Estimates, from a fitted model

Table. ML-estimated lattice constant a [Å].
Mg1.92Cd0.08Si0.79Sn0.2Sb0.01 (Fm-3m, #225): 7.57
SnRhO3F (P-62c, #190): 7.97
La4CdSe6O (P63mc, #186): 10.07
K0.88Ti3.3Y0.7O8 (I4/m, #87): 9.97
FeSiV3O11 (R-3c): 8.43
Mg2AgMo (Fm-3m): 6.40
K2LiPO4 (P3112, #151): 7.21
NdRh0.31Co1.69Si2 (I4/mmm, #139): 3.961
Se5AlBi2 (I4/mcm, #140): 7.35
CaCuSeF (P4/nmm): 3.950
Nb2Cr3Ga0.6Si0.4 (P63/mmc): 5.839
K3ClO (Pm-3m, #221): 5.024
Na2BaMn(VO4)2 (P-3m1, #164): 5.605
LiMnP (P4/nmm, #129): 3.988
BaO4 (P63/mmc): 5.044
NdAgMgAs2 (P-3m1, #164): 4.392
SrSbZnF (P4/nmm, #129): 4.306
Ag2PdF6 (P-3m1): 5.442
Y2InSbO7 (Fd-3m, #227): 10.92
Gd2YbSbO7 (Fd-3m, #227): 10.09
ZrCo2Ge (Fm-3m, #225): 6.000
KBF5 (P4/n): 7.47
CeP2Rh3 (P6/mmm, #191): 5.660
Sr2ScO3FeP0.98As0.02 (P4/nmm, #129): 3.895